Surrogate-model predictions for possibly hypothetical materials:

According to an ML model of a dielectric-dependent hybrid + spin-orbit coupling, a PbSnO3/SrTiO3 heterostructure, strained to LaGaO3 (001) (remark: this method failed a lab check) has a conduction band discontinuity ΔE_c (positive if higher in the second layer) of -0.1 eV. At the ML model of a dielectric-dependent hybrid + spin-orbit coupling level, a LaGaO3/AgTaO3 heterostructure, strained to SrSnO3 (001) (remark: this method failed a lab check) shows a conduction band discontinuity ΔE_c (positive if higher in the second layer) of -1.5 eV. At the ML model of a dielectric-dependent hybrid + spin-orbit coupling level, a BaTi0.5Ge0.5O3/CaSnO3 heterostructure, strained to Ba0.5Sr0.5Sn0.5Ge0.5O3 (001) (remark: this method failed a lab check) shows a conduction band discontinuity ΔE_c (positive if higher in the second layer) of -0.1 eV. At the ML model of a dielectric-dependent hybrid + spin-orbit coupling level, a β-Al0.5In0.25Ga1.25O3/β-AlIn0.5Ga0.5O3 heterostructure, strained to β-Ga2O3 (010) (remark: this method failed a lab check) shows a conduction band discontinuity ΔE_c (positive if higher in the second layer) of -0.2 eV. At the ML model of a dielectric-dependent hybrid + spin-orbit coupling level, a β-Al1.25In0.25Ga0.5O3/β-(Al0.375Ga0.625)2O3 heterostructure, strained to β-Al0.5Ga1.5O3 (−201) (remark: this method failed a lab check) shows a conduction band discontinuity ΔE_c (positive if higher in the second layer) of -0.2 eV. According to an ML model of a dielectric-dependent hybrid + spin-orbit coupling, a PbHf0.25Ge0.75O3/Ba0.5Sr0.5Zr0.5Ge0.5O3 heterostructure, strained to LaAl0.5Sc0.5O3 (001) (remark: this method failed a lab check) has a conduction band discontinuity ΔE_c (positive if higher in the second layer) of 2.3 eV. At the ML model of a dielectric-dependent hybrid + spin-orbit coupling level, β-Al0.5In0.5GaO3/β-Al1.25In0.5Ga0.25O3 on β-Ga2O3(010) (remark: this method failed a lab check) shows a conduction band discontinuity ΔE_c (positive if higher in the second layer) of 0.5 eV. At the ML model of a dielectric-dependent hybrid + spin-orbit coupling level, an YAl0.25In0.75O3/PbHfO3 heterostructure, strained to KTa0.25Nb0.75O3 (001) (remark: this method failed a lab check) shows a conduction band discontinuity ΔE_c (positive if higher in the second layer) of -1.5 eV.